Predictions of a model fitted to DFT for real and hypothetical materials:

NiAl2S4 (space group No. 8) by ML-HSE06 -> predicted band-gap energy 1.9 eV
Li2BaPuF8 (space group P-3) by ML-HSE06 -> predicted band-gap energy 4.0 eV
ScAl3F12 (space group No. 167) by ML-HSE06 -> predicted band-gap energy 9.2 eV
CsMoBiUO7 (space group No. 74) by ML-HSE06 -> predicted band-gap energy 1.6 eV
K2Li2ThS4 (space group C2/m) by ML-HSE06 -> predicted band-gap energy 3.5 eV
BaCu2F8 (space group No. 82) by ML-HSE06 -> predicted band-gap energy 3.8 eV
ZrAl14Ni7Pd3 (space group No. 2) by ML-HSE06 -> predicted band-gap energy 0.0 eV
K7Th6F31 (space group No. 146) by ML-HSE06 -> predicted band-gap energy 8.8 eV
HfFe5B2 (space group No. 71) by ML-HSE06 -> predicted band-gap energy 0.0 eV
NaLi3V4O12 (space group C2) by ML-HSE06 -> predicted band-gap energy 4.5 eV
Rb2GeMo3O12 (space group No. 4) by ML-HSE06 -> predicted band-gap energy 4.5 eV
Na2ZnPuS4 (space group No. 82) by ML-HSE06 -> predicted band-gap energy 1.7 eV
C13H5Cl4N2S (space group P-1) by ML-HSE06 -> predicted band-gap energy 1.6 eV
CsScOs(CN)6 (space group No. 216) by ML-HSE06 -> predicted band-gap energy 4.8 eV
FrAgUS3 (space group Cmcm) by ML-HSE06 -> predicted band-gap energy 2.3 eV
Na3ScDy2O6 (space group No. 12) by ML-HSE06 (remark: 4f levels left out) -> predicted band-gap energy 6.0 eV